Estimates, from a fitted model

For each compound: ML-estimated Young's modulus [GPa]; ML-estimated melting point [K]; ML-estimated formation enthalpy [eV/atom]; ML-estimated bulk modulus K [GPa]
BPt$_2$ 165 1526 -0.21 251
Ag2S0.9O0.1 31.4 1020 -0.12 62
Zr3Al2NiSb 193 1828 -0.75 124
Er-Tb compound Er$_{0.85}$Tb$_{0.15}$ 66 1619 -0.09 42.7
TiSn2 138 1323 -0.34 92
titanium tungsten carbide Ti$_{0.79}$W$_{0.21}$C 503 3241 -0.8 273
Ta-Co compound Ta$_6$Co$_{23}$ 256 1689 -0.17 220
vanadium lanthanum molybdenum carbide VLaMoC$_3$ 285 2256 -0.40 185
Cr-Co-Cu compound CrCoCu 208 1363 0.09 164
TiN$_{0.9604}$C$_{0.0196}$ 470 3171 -1.8 307
Ge$_{0.97}$Ga$_{0.03}$Te 54 851 -0.20 36.5
Hf$_3$Si$_2$C$_3$ 276 2471 -0.70 184
Er$_2$Lu$_2$O$_{21}$Si$_6$Y$_2$ 177 2126 -3.6 160
tantalum vanadium carbide Ta$_{0.1}$V$_{0.9}$C 464 2933 -0.56 291
TiC$_{0.873}$Ir$_{0.097}$ 391 2692 -0.9 228
europium nickel antimonide EuNi$_2$Sb$_9$ 91 1000 -0.32 68
Co5Cu6 163 1315 0.06 153
Li4ZrSi2 79 1241 -0.40 48.9
Ta-Mn compound Ta$_{1.6}$Mn$_{1.4}$ 283 2250 -0.17 204
tantalum aluminum nitride Ta$_4$AlN$_3$ 320 2457 -1.0 284
rhodium selenide Rh$_2$Se$_3$ 141 1376 -0.46 119
titanium chromium carbide Ti$_{0.13}$Cr$_{0.87}$C 382 2169 -0.20 265
Zr0.92Nb0.08C 410 3543 -1.0 225
Ge$_5$H$_5$CrClN$_6$O 62 969 -0.44 41.6
NaEu(NiP)$_4$ 139 1427 -0.76 98
Ti$_6$SiRuC$_4$ 319 2459 -0.9 190
Zr-Ga compound Zr$_3$Ga$_4$ 179 1673 -0.67 116
Pb-Mn-Ga compound Pb$_{2.24}$Mn$_{0.76}$Ga 50 585 -0.02 46.0
V-Cr compound VCr$_2$ 228 2000 -0.01 222
cesium barium tantalum oxide CsBa$_2$Ta$_3$O$_{10}$ [P4/mmm] 149 1893 -3.2 91
hafnium manganese germanide HfMn$_2$Ge$_2$ 171 1641 -0.45 127
tantalum germanide Ta$_6$Ge$_7$ 245 1891 -0.31 186